Estimates for ideal, clean interfaces

wurtzite CuI(11-20) on a chalcopyrite CuAlTe2(110) substrate | ML-estimated r²SCAN+rVV10 | work of separation 0.19 J/m^2
Fm-3m Co2FeAl(111) on Fm-3m ThO2(111) | ML-estimated r²SCAN+rVV10 (remark: this method failed a lab check: work of separation) | work of separation 2.23 J/m^2
fcc Al(110) on an orthorhombic Y4C5(100) substrate | ML-estimated r²SCAN+rVV10 | work of separation 1.66 J/m^2
fluorite-type NiSi2(110) on a cubic AlP(100) substrate | ML-estimated r²SCAN+rVV10 (remark: this method failed a lab check: work of separation) | work of separation 1.57 J/m^2